Estimated by a model fitted to DFT

At the estimated r²SCAN+rVV10 level, monoclinic ZnWO₄(010) covered by hexagonal YCuO₂(101̄0) shows a work of separation of 0.82 J/m².
According to estimated r²SCAN+rVV10, rhombohedral SnSb₂Te₄(0001) covered by trigonal CaI₂(0001) has a work of separation of 0.21 J/m².
According to estimated r²SCAN+rVV10, orthorhombic Pd₃B(001) covered by tetragonal TiAl₃(112) has a work of separation of 3.62 J/m².
At the estimated r²SCAN+rVV10 level, cubic antiperovskite Ca₃PN(100) covered by rock-salt CdO(100) shows a work of separation of 1.21 J/m².
At the estimated r²SCAN+rVV10 level, orthorhombic AlInN₂(100) [wurtzite (11-20)] covered by cubic CsAu(110) shows a work of separation of 0.74 J/m².
According to estimated r²SCAN+rVV10, L12 Ni₃Si(110) covered by tetragonal Zr₃Te(110) has a work of separation of 4.98 J/m².
At the estimated r²SCAN+rVV10 level, α-B₆O(011̄2) covered by cubic ScS(100) (remark: this method failed a lab check: work of separation) shows a work of separation of 2.34 J/m².
At the estimated r²SCAN+rVV10 level, hexagonal perovskite Ba₅Ta₄O₁₅(0001) covered by hexagonal SrAg₅(0001) (remark: this method failed a lab check: work of separation) shows a work of separation of 1.07 J/m².